Within ML-HSE06 with spin–orbit coupling, Al0.4375Ga0.5625Sb/In0.3125Al0.6875Sb on Al0.0625Ga0.9375Sb(001) (remark: this method failed a lab check) is found to have an electron barrier from Al0.4375Ga0.5625Sb into In0.3125Al0.6875Sb of 0.09 eV.